Surrogate-model predictions for known or invented materials:

CdS0.1875Te0.8125/CdS0.375Te0.625 on CdTe(001); ML-HSE06 with spin–orbit coupling (remark: this method failed a lab check); VBO (first layer relative to the second layer) 0.06 eV
Lu3Os4Al13 in Amm2; ML-r²SCAN; unscreened plasma frequency 2.27 eV